These calculated values have been blurred a little, so none is exact.

Going by approximate hybrid DFT (HSE06), the binding energy (positive if they attract) (between neutral defects) for the Sn-In pair (SnZn–InZn) in ZnO should be about -0.43 eV.
The unrelaxed work of separation that approximate r2SCAN+rVV10 assigns to monolayer BiOCl on Sc(0001) (remark: the sheet didn't stay whole) is 5.09 J/m².
Modelling N on Si's site next to interstitial N in diamond cubic Si (Fd-3m) with approximate hybrid DFT (HSE06), one finds that the binding energy (positive if they attract) (between neutral defects) is about 2.0 eV.
The predicted binding energy (positive if they attract) (between neutral defects) for the F-Cl pair (FO–ClO) in corundum (Al2O3), using approximate hybrid DFT (HSE06), is about 2.36 eV.
The approximate hybrid DFT (HSE06) value of the binding energy (positive if they attract) (between neutral defects) for N on O's site next to Si on Al's site in alpha-Al2O3 (R-3c) is about 5.56 eV.
The table lists the approximate hybrid DFT (HSE06) metastable transition level above valence band (-1/-2) for Cl on O's site next to F on O's site in monoclinic ZrO2 (P21/c) as 4.6 eV.
We consider WSe2 on GeH, for which the approximate r2SCAN+rVV10 with HSE06 band edges electron barrier from the lower sheet into the upper is -0.6 eV.
Estimated binding energy (positive if they attract) (between neutral defects) for the Sn-As pair (SnGe–AsGe) in Ge (approximate hybrid DFT (HSE06)): about 0.07 eV.
For a system consisting of the Sc-La pair (ScHf–LaHf) in ferroelectric orthorhombic HfO2 (remark: the host may rearrange around La_Hf–Sc_Hf(0)), the approximate hybrid DFT (HSE06) binding energy (positive if they attract) (between neutral defects) is about 0.94 eV.
Q: What is the approximate hybrid DFT (HSE06) segregation energy (from the interior of GaSb) for S in place of Sb at the interface of InAs on GaSb(001) (1.33×10¹⁴ per cm²)? A: -0.30 eV.
Estimated shift of the band offsets (Al0.25Ga0.75N less GaN) for Sb in place of N at the interface of Al0.25Ga0.75N on GaN(0001) (2.85×10¹⁴ per cm²) (approximate hybrid DFT (HSE06)): -0.19 eV.
For reference, the approximate hybrid DFT (HSE06) migration barrier (in all three dimensions) for vacancy-assisted diffusion of substitutional Ti on In sites in InP (charge state -2) is about 1.31 eV.
Checked the approximate hybrid DFT (HSE06) migration barrier (in all three dimensions) for vacancy-assisted diffusion of substitutional N on Si sites in 3C-SiC (F-43m, No. 216, charge state +1, unpaired electrons: 2) (remark: In r2SCAN a form with the empty site further from the guest, or the host further rearranged, lies up to 0.4 eV below the lowest compact form; In r2SCAN the search met a form with two or more host atoms on other elements' sites, 6.0 eV under the path's top; The r2SCAN search in 128 sites also met a path whose top is at only about 4.5 eV) and got about 5.15 eV.
Turning to the F-Al pair (F_i–Al_Si) in α-quartz SiO2 (P3_221, No. 154) (remark: Al_Si–F_i can rearrange into a lower defect; F_i can rearrange into a lower defect), the approximate DFT (r2SCAN) binding energy (positive if they attract) (Al_Si(-1) + F_i(-1) → Al_Si–F_i(-2)) amounts to -0.9 eV.
The approximate DFT (r2SCAN) result for the free energy of segregation to grain boundaries of the Ni host with Sb solute at T = 600 K is -0.62 eV.
According to approximate PBE0, the transition level above valence band (-1/-2) for the Mg-Ga pair (MgSi–GaSi) in alpha-quartz SiO2 equals 3.37 eV.
